Rough figures, taken from calculations and perturbed at random

HfO2 [Pca21], N_O substitutional defect and the F-on-O substitution side by side by approximate HSE06 -> complex binding energy, F_O(+1) + N_O(-1) → F_O–N_O(0) 0.62 eV
θ-Al2O3 [C2/m], extra, interstitial H atom paired with a H atom at an interstitial site by approximate HSE06 -> complex binding energy, H_i(-1) + H_i(+1) → H_i–H_i(0) 1.68 eV